Properties predicted by machine learning (not simulated directly)

With ML-r²SCAN+rVV10, we obtain for ZnLaRbSe3 (Cmcm, orthorhombic) an estimated E_gap of 2.59 eV.